Surrogate-model predictions

Within estimated hybrid DFT (HSE06), the complex formed by a zinc antisite on the oxygen site and tin on the gallium site in InGaZnO₄ (P2/m, No. 10) (atomically ordered alloy) is found to have a binding energy of the complex (> 0 is attractive) for (Sn_{Ga}–Zn_{O})′ from Sn_{Ga}• + Zn_{O}′′ of 1.48 eV.